crystal; space group; case; theory; result
Sr4GeN4; P-1, No. 2; -; ML-DFT-r2SCAN; hole DOS effective mass 4.7 m₀
intermetallic Zr13Ru3; Amm2, No. 38; -; ML-DFT-r2SCAN; FM stabilisation energy against the most favourable competing order -3 meV per magnetic atom
tetragonal TeO2(110) grown on cubic Ge(111); -; -; ML-r²SCAN+rVV10; interface dipole -0.84 eV
TlInP2Se6; P-1, No. 2; evaluated at temperature T = 300 K; ML-DFT-r2SCAN; c-axis phonon thermal conductivity k_ph 0.38 W m-1 K-1
GaSe2; P-1; at 300 K; ML-r²SCAN+rVV10; lattice thermal diffusivity 2.62 mm²/s
Cs3BiSbHCl10; P1, No. 1; -; ML-r²SCAN+rVV10; C44 6.9 GPa
CrS2; I4122; -; ML-DFT-r2SCAN; lightness (L*) 61.8
Ga2S3 (gallium sesquisulfide); P61, No. 169; -; ML-r²SCAN+rVV10 and r²SCAN; infrared intensity I_IR of the strongest IR-active phonon 374 km/mol